Machine-learning estimates, not calculations

At the ML-DFT (r2SCAN) level, Na interstitial migration in monoclinic zirconium dioxide (singly positive) shows a migration barrier of 2.34 eV.